Learned estimates of DFT results for known or invented materials (not first-principles results).

| compound | symmetry | system | theory | result |
|---|---|---|---|---|
| LaAlN2 | Pna2_1 | at a temperature of 300 K | ML-r²SCAN | heat capacity weighted anharmonic linewidth percent of frequency 1.62 |
| Sr6ON2F3 | C2/m | - | ML-r²SCAN | highest plasma frequency 2.89 eV |
| Nd5MgSn4S9 | I4/m | - | ML-r²SCAN | absorption of a small sphere in water (700 to 1350 nm) 8.9 μm²/μm³ |
| FrRb2CdBr5 | I4/mcm | - | ML-r²SCAN+rVV10 shifted to the HSE06 gap | onset of direct absorption at 1 per μm 4.22 eV |
| calcium oxide (100) [Fm-3m] on top of hafnium triselenide (001) [P2_1/m] | - | - | ML-r²SCAN+rVV10 | interface dipole -0.59 eV |
| BaNb7O9(001) [P4/mmm] on top of tin monoxide (001) [P4/nmm] | - | - | ML-r²SCAN+rVV10 | shortest distance across 3.27 Å |
| BaSrIn2F | C2/m | - | ML-r²SCAN | reflectance (550 nm) 47.1 % |
| (H3O)SrCl3 | Pnma | - | ML-r²SCAN+rVV10 | mean sound speed 2.31 km/s |